Formula	Symmetry	System	Method	Migration barrier [eV]
Ba2CrS4	P21/m	Ba migration by the vacancy mechanism, charge: 2, path: the easiest	ML-r²SCAN on a learned potential's paths	0.9